Approximate values from a learned model for materials that may not exist:

ML-r2SCAN+U run on lead platinum chromium oxide (Pb7PtCr8O32) [P1] finished: predicted E_g = 1.48 eV
ML-DFT-r2SCAN run on Sn8Ag2Au [Pmmm] finished: predicted E_g = 0.00 eV
ML-r2SCAN+rVV10 run on tantalum zinc nickel nitride (Ta9Zn4Ni6N8) [P3m1] finished: predicted E_g = 0.00 eV
ML-DFT-r2SCAN run on Hf7VPd8InSn7 [F-43m] finished: predicted E_g = 0.00 eV
ML-DFT-r2SCAN run on potassium titanium bismuth oxide (K2TiBiO6) [Fm-3m] finished: predicted E_g = 0.00 eV
ML-DFT-r2SCAN run on La2ZrSnGe2P3 [P-3m1] finished: predicted E_g = 0.00 eV
ML-r2SCANh run on Ca14ScCrHg16O32 [C2/m] finished: predicted E_g = 2.29 eV
ML-DFT-r2SCAN run on intermetallic NbMn4Sn [Pnnm] finished: predicted E_g = 0.00 eV
ML-r2SCAN+rVV10 run on NaCa8Ge22MoTe32 [Cm] finished: predicted E_g = 0.40 eV
ML-DFT-r2SCAN run on MoReN8 [P-6m2] finished: predicted E_g = 0.00 eV
ML-r2SCAN+rVV10 run on potassium praseodymium tin telluride (KPrSnTe3) [P3m1] (remark: 4f levels left out) finished: predicted E_g = 1.31 eV
ML-DFT-r2SCAN run on Y3Mg4In11Ag10Ge4 [F-43m] finished: predicted E_g = 0.00 eV
ML-DFT-r2SCAN run on intermetallic CrCo3 [P63/mmc] finished: predicted E_g = 0.00 eV
ML-DFT-r2SCAN run on sodium potassium hafnium oxide (Na3KHf2O6) [C2/m] finished: predicted E_g = 5.20 eV
ML-r2SCAN+rVV10 run on CsLaZnTe3 [Cmcm] finished: predicted E_g = 1.90 eV
ML-TASK run on thallium silver indium sulfide (TlAgIn2S4) [I-4] finished: predicted E_g = 2.22 eV